Properties predicted by machine learning for real and hypothetical materials (not first-principles results):

| crystal | symmetry | system | method | remark | result |
|---|---|---|---|---|---|
| TlCr$_{3}$H$_{3}$O$_{3}$ homobilayer | - | - | ML-r2SCAN+rVV10 | this method failed a lab check | work of separation W$_{sep}$ 0.429 J m⁻² |
| AlN(10$\bar{1}$0)–Y$_{3}$Si$_{5}$ interface | - | - | ML-DFT-r2SCAN | - | areal energy density of the interface 1.46 J m⁻² |
| CsH$_{2}$PO$_{3}$ | P2$_{1}$/c, monoclinic | - | ML-r2SCAN, quasi-harmonic to first order | - | average linear CTE at room temperature (r2SCAN) 25.9 10⁻⁶/K |
| ZnTe(110)–Ti$_{5}$Te$_{4}$ interface | - | - | ML-r2SCAN with HSE06 band edges | this method failed a lab check | Schottky barrier Φ$_{n}$ 1.13 eV |
| Rh$_{5}$Ti$_{2}$As | Pbam, orthorhombic | (201) surface plane | ML-DFT-r2SCAN | - | work function 4.75 eV |
| In2PbSe2S2 | P-4 | S migration by the interstitial mechanism, path: the easiest | ML-HSE06 on a learned potential's paths | - | activation energy for migration 0.72 eV |
| MgSe$_{0.5625}$S$_{0.4375}$/Zn$_{0.6875}$Hg$_{0.3125}$Se heterojunction, strained to GaAs$_{0.625}$P$_{0.375}$ (110) | - | - | ML-HSE06+SOC | this method failed a lab check | valence band lineup (first layer measured from the second layer) -1.31 eV |
| Ag$_{7}$Mg$_{2}$ | P$\bar{3}$1m, trigonal | (2$\bar{1}$$\bar{1}$1) surface plane | ML-DFT-PBEsol | - | work function 4.30 eV |
| Ti$_{4}$LaBa$_{3}$O$_{12}$ | P6$_{3}$/mmc, hexagonal | - | ML-PBEsol+U | without LO-TO splitting | ω$_{max}$(Γ) 762 cm⁻¹ |
| Pd3Ag on amorphous Al2O3 | - | - | ML-DFT-r2SCAN | a learned potential made the glass | W$_{sep}$ (unrelaxed) 0.91 J m⁻² |
| Zn$_{9}$Al$_{3}$MnTa$_{2}$U$_{2}$ | P$\bar{4}$m2, tetragonal | - | ML-DFT-r2SCAN | - | estimated energy gap 0.00 eV |
| amorphous Hf91Ni9 oxide | - | - | ML-DFT-r2SCAN | a learned potential made the glass | ε$_{s}$ 19.2 |
| Cu2MgZrS4 | I-4 | interstitial Li, in the growth that favours it most | ML-r2SCAN with HSE06 band edges | further charges may be stable | defect formation energy with E$_{F}$ halfway between the VBM and CBM 0.82 eV |
| WMo$_{2}$ScC$_{4}$ | P4/mmm, tetragonal | (113) surface plane | ML-RPBE | - | DFT-RPBE adsorption energy E$_{ads}$ of O -0.51 eV |
| (NH4)2Pr2B2P4O16(OH)2 | P-1 | - | ML-DFT-HSE06 | - | high-frequency dielectric constant 2.62 |
| Y4GaSi7Pt8 | P4/nmm | - | ML-DFT-r2SCAN | - | K$_{0}$ 162 GPa |
| BaCaCo(PO$_4$)$_2$ | P-1 | at T = 300 K | ML-r2SCAN+U | - | lattice thermal conductivity without isotope scattering 1.70 W m⁻¹ K⁻¹ |
| Zn$_{2}$Ca$_{2}$As$_{3}$ | C2/m, monoclinic | temperature: 300 | ML-DFT-r2SCAN | - | κ$_{L}$ (avg., isotopically pure, 300 K, r2SCAN-BTE) 2.38 W m⁻¹ K⁻¹ |
| SmSrSbS$_{4}$ | Pnma, orthorhombic | - | ML-r2SCAN and r2SCAN+rVV10 | - | high-frequency dielectric constant 7.18 |
| Rb2NaAlH6 | P2/c | - | ML-DFT-r2SCAN | - | static dielectric constant ε$_{0}$ 7.3 |
| Ni$_{2}$Mg$_{5}$Sr | Immm, orthorhombic | - | ML-DFT-r2SCAN | - | bulk resistivity at room temperature 12.6 μΩ cm |
| GaSb$_{0.8125}$As$_{0.1875}$/Al$_{0.5625}$Ga$_{0.4375}$As$_{0.6875}$Sb$_{0.3125}$ heterojunction, strained to InP (001) | - | - | ML-HSE06+SOC | this method failed a lab check | valence band lineup (first layer measured from the second layer) 0.64 eV |
| Ga$_{3}$Sc$_{9}$P$_{4}$S$_{23}$ | P$\bar{1}$, triclinic | - | ML-DFT-r2SCAN | - | hole effective mass m$_{h}$* 3.9 m_0 |
| Co$_{3}$TiP$_{4}$O$_{16}$ | Pm, monoclinic | - | ML-r2SCAN+U | - | heat of formation -2.22 eV per atom |